# Surrogate-model predictions for possibly hypothetical materials

Calculations on the cubic Li2Se(111)/tetragonal CuGaS2(101) heterojunction with ML-r²SCAN+rVV10 with HSE06 band edges yield a valence band step from CuGaS2 to Li2Se of -0.37 eV.
With ML-r²SCAN+rVV10 with HSE06 band edges, we obtain for the NbN(100)/1L-GaTe junction (remark: this method failed a lab check) an electron injection barrier of 0.28 eV.